| crystal | space group | case | theory | electron band mass [m_e] |
|---|---|---|---|---|
| KNaLiP7 | Ibam | - | ML-r2SCAN+rVV10 | 1.25 |
| CsRbAsO3·2H2O | Cm | - | ML-DFT (r2SCAN) | 0.61 |
| BP2 | Pbam | - | ML-r2SCAN+rVV10 | 0.43 |
| TlPrP2S6 | Pccn | - | ML-r2SCAN+rVV10 | 1.50 |
| Sr5Ge2N6 | C2/m | carriers: electrons | ML-HSE06 with spin-orbit coupling where it matters, over all directions | 0.32 |
| Zn2HgSeS2 | Cmc2_1 | - | ML-DFT (r2SCAN) | 0.138 |
| NaPuMoO8Se | I-4 | - | ML-DFT (r2SCAN) | 2.57 |
| Mg3HgS4O16 | P-4m2 | - | ML-HSE06 with spin-orbit coupling where it matters, over all directions | 0.75 |